Estimated by a model fitted to DFT

ML-estimated HSE06 run on zinc-blende ZnTe, nearest-neighbour configuration of Ca occupying one Zn site and substitutional Zr on the Zn site (remark: shallow levels aren't counted) finished: E(+2/0) − E_VBM = 1.29 eV